amorphous Si96Mg4 oxynitride with 15% N was studied in ML-r2SCAN (remark: a learned potential made the glass), where its formation energy equals -2.6 eV atom⁻¹.